- a-Ge₂₉Sb₂₅Te₄₆: ML-r2SCAN+rVV10 (remark: a learned potential made the glass) avg. bond length 2.776 Å